A fitted model's guesses for known or invented materials:

Q: What does ML-r2SCAN+rVV10 with HSE06 band edges give for the tetragonal Zr2Ni(110)/rhombohedral KNdTe2(10-14) interface (remark: this method failed a lab check; 4f levels left out)?
A: The n-type barrier height is 0.29 eV.

Task: estimate the ML-r2SCAN+rVV10 with HSE06 band edges result for the tetragonal NbP(001)/triclinic Fe3Al2Si3(001) interface (remark: this method failed a lab check).
Answer: n-type barrier height 0.82 eV

Task: estimate the ML-r2SCAN+rVV10 with HSE06 band edges result for the C15 YNi2(100)/tetragonal BaTiO3(100) interface (remark: this method failed a lab check).
Answer: n-type barrier height 0.08 eV

Q: What does ML-r2SCAN+rVV10 with HSE06 band edges give for P63/mmc Ti(0001) on F-43m GaSb(111)B, fit 2 (remark: this method failed a lab check)?
A: The n-type barrier height is 0.63 eV.

Q: What does ML-r2SCAN+rVV10 with HSE06 band edges give for the fcc Ag(111)/benitoite-type BaTiSi3O9(11-20) interface (remark: this method failed a lab check)?
A: The n-type barrier height is 1.21 eV.

Q: What does ML-r2SCAN+rVV10 with HSE06 band edges give for the C49 ZrSi2(010)/fergusonite GdNbO4(010) interface (remark: this method failed a lab check; 4f levels left out)?
A: The n-type barrier height is 0.70 eV.

Task: estimate the ML-r2SCAN+rVV10 with HSE06 band edges result for the cubic TmAu(100)/cubic BaF2(111) interface (remark: this method failed a lab check; 4f levels left out).
Answer: n-type barrier height 1.29 eV

Q: What does ML-r2SCAN+rVV10 with HSE06 band edges give for the cubic FeCo(110)/orthorhombic BaCO3(001) interface, coincidence cell 2 (remark: this method failed a lab check)?
A: The n-type barrier height is 2.80 eV.

Task: estimate the ML-r2SCAN+rVV10 with HSE06 band edges result for the cubic TiN(100)/tetragonal BaSrTi2O6(110) [perovskite (100)] interface (remark: this method failed a lab check).
Answer: n-type barrier height 0.07 eV

Task: estimate the ML-r2SCAN+rVV10 with HSE06 band edges result for the orthorhombic Pd3S(001)/cubic Ag3PO4(100) interface (remark: this method failed a lab check).
Answer: n-type barrier height 0.56 eV

Task: estimate the ML-r2SCAN+rVV10 with HSE06 band edges result for the rock-salt NdS(100)/rhombohedral KNdS2(10-14) interface (remark: this method failed a lab check; 4f levels left out).
Answer: n-type barrier height 0.18 eV

Q: What does ML-r2SCAN+rVV10 with HSE06 band edges give for the WC-type MoP(10-11)/tetragonal Ba2ZrO4(001) interface, coincidence cell 2 (remark: this method failed a lab check)?
A: The n-type barrier height is 1.07 eV.

Task: estimate the ML-r2SCAN+rVV10 with HSE06 band edges result for Fm-3m TiC(100) on Fm-3m CaS(100), fit 2 (remark: this method failed a lab check).
Answer: n-type barrier height 1.91 eV

Q: What does ML-r2SCAN+rVV10 with HSE06 band edges give for the cubic PrB6(111)/cubic BAs(100) interface (remark: this method failed a lab check; 4f levels left out)?
A: The n-type barrier height is 1.50 eV.

Q: What does ML-r2SCAN+rVV10 with HSE06 band edges give for the hexagonal Ti2InN(0001)/tetragonal ZrO2(101) interface (remark: this method failed a lab check)?
A: The n-type barrier height is 0.91 eV.

Task: estimate the ML-r2SCAN+rVV10 with HSE06 band edges result for P63/mmc Sr(0001) on I-42m Cu2ZnGeS4(103), fit 3 (remark: this method failed a lab check).
Answer: n-type barrier height 0.64 eV